# A fitted model's guesses

We ran ML-r2SCAN+U shifted to the HSE06 gap on rhombohedral MnRh2TiO6 (R3) and found that its predicted absorption onset energy minus bandgap is 0.076 eV.

We ran ML-r2SCAN+U shifted to the HSE06 gap on monoclinic Ga2Fe2SnHgBr14 (C2/m) and found that its predicted absorption onset energy minus bandgap is 0.110 eV.

When NaEuBr3 (I4/mcm) is calculated with ML-r2SCAN+rVV10 shifted to the HSE06 gap, the predicted absorption onset energy minus bandgap is 0.127 eV.

We ran ML-r2SCAN shifted to the HSE06 gap on monoclinic PrTaO4 (P2/c) (remark: 4f levels left out) and found that its predicted absorption onset energy minus bandgap is 0.350 eV.